Estimates for ideal, clean interfaces

Q: What does ML-estimated r2SCAN+rVV10 give for I41md NbP(103) on I4/mmm TaNi2(112)?
A: The work of separation is 3.94 J/m².

Q: What does ML-estimated r2SCAN+rVV10 give for tetragonal BaO$_{2}$(001) with a L12 Ni$_{3}$Si(110) overlayer (remark: this method failed a lab check: work of separation)?
A: The work of separation is 2.39 J/m².

Task: estimate the ML-estimated r2SCAN+rVV10 result for Pm-3n Nb3Sn(100) on Im-3m Ra(100).
Answer: work of separation 1.61 J/m²

Q: What does ML-estimated r2SCAN+rVV10 give for CoAl(110) on TiO2(001) (brookite structure) (remark: this method failed a lab check: a work of adhesion's change between two substrates)?
A: The work of separation is 1.48 J/m².

Task: estimate the ML-estimated r2SCAN+rVV10 result for hexagonal Nb$_{3}$Se$_{4}$(10$\bar{1}$0) with a cubic YZn(110) overlayer.
Answer: work of separation 2.03 J/m²

Q: What does ML-estimated r2SCAN+rVV10 give for C15 YRh$_{2}$(100) with a hexagonal Ti(10$\bar{1}$1) overlayer?
A: The work of separation is 4.46 J/m².

Task: estimate the ML-estimated r2SCAN+rVV10 result for rhombohedral MgB$_{9}$N(10$\bar{1}$1) with a hexagonal Tm(10$\bar{1}$0) overlayer (remark: this method failed a lab check: work of separation).
Answer: work of separation 3.87 J/m²

Q: What does ML-estimated r2SCAN+rVV10 give for Pm-3m AuZn(100) on I4/mcm Mo2B(101)?
A: The work of separation is 3.67 J/m².